Within ML-hybrid DFT (HSE06), Ba3HfSe5 (C2/m) is found to have an electronic dielectric constant of 5.90.
amorphous Si34Al32Y19B15 oxide was studied in ML-DFT (r2SCAN) (remark: a learned potential made the glass), where its dielectric constant κ (static) equals 7.6.
LiY(BCl4)4 (Cmcm) was studied in ML-hybrid DFT (HSE06), where its electronic dielectric constant equals 2.61.
Pd(001) on Nb2O5(111) (B-type pentoxide structure) was studied in ML-r²SCAN+rVV10 with HSE06 band edges, where its n-type SBH equals 0.92 eV.
Within ML-DFT (r2SCAN), a neutral O vacancy defect (Vac_O) in Sr3Ti2O7 (Fmm2) (O-rich) is found to have a defect formation enthalpy ΔH_f of 5.35 eV.
BaIrPtGa2 (C2/m) was studied in ML-DFT (r2SCAN), where its G-modulus equals 29.4 GPa.
Sr4OF6 (P63mc) was studied in ML-r²SCAN+rVV10 (remark: without LO-TO splitting), where its highest optical phonon frequency at Γ equals 446 cm⁻¹.
Within ML-DFT (r2SCAN), SnPoPt2O8 (Pmn2_1) (remark: without LO-TO splitting) is found to have a highest optical phonon frequency at Γ of 710 cm⁻¹.
Within ML-DFT (r2SCAN), amorphous SiO2/HfO2 with an oxide layer of 50% Nb and 50% La (remark: a learned potential made the glass; this method failed a lab check; the HfO2 is largely crystalline) is found to have a shift in threshold voltage of -0.374 V.
Within ML-r²SCAN with HSE06 band edges, W vacancy in BaHfWO6 (Pc) (in the growth that favours it most) (remark: further charges may be stable) is found to have a formation energy with the Fermi level at midgap of 6.61 eV.
Within ML-DFT (r2SCAN), Ho5Sn5Mo2H30Ru3 (Pmma) (remark: 4f levels left out) is found to have a predicted band gap E_g of 0.00 eV.
cubic SrTiO3 (110) deposited on rhombohedral MoB2 (10-11) was studied in ML-r²SCAN+rVV10 (remark: this method failed a lab check), where its work of separation equals 2.01 J m-2.
Within an ML model of a dielectric-dependent hybrid with spin–orbit coupling, β-Ga2O3/β-Al0.25Ga1.75O3 on β-Al1.25In0.25Ga0.5O3(−201) (remark: this method failed a lab check) is found to have a valence-band offset (first layer minus the second layer) of 0.02 eV.
Within ML-r²SCAN+rVV10 with HSE06 band edges, orthorhombic Mg2SiO4 (101) on orthorhombic Ca3AsN (100) is found to have a valence-band offset (film minus the substrate) of -4.36 eV.
One nitrogen and one barium atom with their lattice sites swapped in Ba21N40 (P31m) (charge: 0) was studied in ML-DFT (r2SCAN), where its total energy change on exchanging the positions of two nearby atoms equals 4.23 eV.
Within ML-r²SCAN+rVV10, B4Sb3P (P-43m) is found to have an average linear thermal expansion coefficient at 300 K of 4.3 ppm/K.
Within ML-DFT (r2SCAN), a neutral Cu vacancy in Ba3Sr3Cu4 (R-3) (Cu-rich) is found to have a defect formation enthalpy ΔH_f of 0.09 eV.
The (01-15) surface plane of Ag4Zn3 (R-3m) was studied in ML-DFT (r2SCAN), where its surface energy σ equals 0.99 J m-2.
AgInSeO (Cc) (at 300 K) was studied in ML-r²SCAN+rVV10, where its isotopically pure lattice thermal conductivity equals 0.62 W/m-K.
GeAs2O6 (Pmna) was studied in ML-DFT (r2SCAN), where its CBM effective mass equals 0.64 mₑ.
Within ML-r²SCAN+rVV10, Rb2AmBBr8 (P1) is found to have a CBM effective mass of 15.6 mₑ.
Within ML-hybrid DFT (HSE06), Ti7IrO16 (P1) is found to have a predicted band gap E_g of 1.67 eV.
a β-(Al0.75In0.25)2O3/β-(In0.125Ga0.875)2O3 heterostructure, (010) orientation, at the in-plane lattice constant of β-AlGaO3 was studied in an ML model of a dielectric-dependent hybrid with spin–orbit coupling (remark: this method failed a lab check), where its valence-band offset (first layer minus the second layer) equals -0.20 eV.
BaAs4O6Cl2 (I4/mmm) was studied in ML-hybrid DFT (HSE06), where its predicted band gap E_g equals 3.64 eV.
Within ML-DFT (r2SCAN), YWN3 (Pna2_1) is found to have a ΔH_f of -1.19 eV/atom.
Within ML-DFT (r2SCAN), Mn3Fe (Immm) is found to have a plasma energy of 3.00 eV.
A neutral P vacancy defect (Vac_P) in BeCdSn2P4 (I-4) (P-rich) was studied in ML-DFT (r2SCAN), where its defect formation enthalpy ΔH_f equals 1.65 eV.
Tl3SnPu2S6 (C2/m) was studied in ML-r²SCAN+rVV10, where its predicted band gap E_g equals 0.00 eV.
glassy Si0.825C0.175:H (37 at.% H, 1.992 g/cc) was studied in ML-r²SCAN+rVV10 (remark: a learned potential made the glass), where its formation energy equals 0.14 eV/atom.
The (001) surface plane of Cu6Au3Be2B4 (I4/mmm) was studied in ML-DFT (r2SCAN), where its meta-GGA (r2SCAN) adsorption energy for *C equals 3.89 eV.
Within ML-HSE06 with spin–orbit coupling, an In0.0625Al0.25Ga0.6875As/Ge heterostructure, (001) orientation, at the in-plane lattice constant of GaAs (remark: this method failed a lab check) is found to have a conduction-band offset (second layer minus the first layer) of -0.11 eV.
Cs5SnAs3 (Pn-3m) was studied in ML-r²SCAN+rVV10 (remark: without LO-TO splitting), where its highest optical phonon frequency at Γ equals 214 cm⁻¹.